# Output of a DFT surrogate for real and hypothetical materials

Compound	Space group	Method	Result
FeKSe<sub>2</sub>	R-3m	ML-HSE06	electronic part of the relative permittivity (ε<sub>el</sub>) 7.08
SrMnSiO5	Pmmn	ML-r2SCAN	electronic part of the relative permittivity (ε<sub>el</sub>) 4.46
BaGaFeO4	P4/nbm	ML-r2SCAN and r2SCAN+rVV10	electronic part of the relative permittivity (ε<sub>el</sub>) 3.92
ThSeO<sub>6</sub>H<sub>2</sub>	Pnma	ML-HSE06	electronic part of the relative permittivity (ε<sub>el</sub>) 2.89
VHfO<sub>3</sub>	R-3	ML-r2SCAN	r2SCAN electronic dielectric constant 5.39
In<sub>2</sub>MnTe<sub>2</sub>S<sub>2</sub>	C2	ML-r2SCAN+rVV10 and PBEsol+U	electronic part of the relative permittivity (ε<sub>el</sub>) 7.85
V<sub>2</sub>Ba<sub>3</sub>O<sub>8</sub>	C2/m	ML-r2SCAN	r2SCAN electronic dielectric constant 3.59
Ti<sub>6</sub>Zr<sub>9</sub>Y<sub>8</sub>Ge<sub>3</sub>O<sub>48</sub>	C2/c	ML-HSE06	electronic part of the relative permittivity (ε<sub>el</sub>) 4.34
Péligot's salt (CrKO<sub>3</sub>Cl)	-	ML-HSE06	electronic part of the relative permittivity (ε<sub>el</sub>) 2.60
Mg2GaPN4	I-4	ML-HSE06	electronic part of the relative permittivity (ε<sub>el</sub>) 4.24
dipotassium tetrafluorozincate (K2ZnF4)	No. 139	ML-HSE06	electronic part of the relative permittivity (ε<sub>el</sub>) 2.01
Ga<sub>3</sub>ScN<sub>4</sub>	Cc	ML-r2SCAN	electronic part of the relative permittivity (ε<sub>el</sub>) 5.77
Pb<sub>2</sub>MnScO<sub>6</sub>	Pna2<sub>1</sub>	ML-r2SCAN	r2SCAN electronic dielectric constant 6.37
Zn<sub>2</sub>BaO<sub>3</sub>	Immm	ML-HSE06	electronic part of the relative permittivity (ε<sub>el</sub>) 4.08
BiGeSbO<sub>5</sub>	Cc	ML-r2SCAN	r2SCAN electronic dielectric constant 4.61
Mo<sub>2</sub>HfO<sub>8</sub>	P1	ML-HSE06, on the structure from r2SCAN	HSE06 electronic dielectric constant 3.90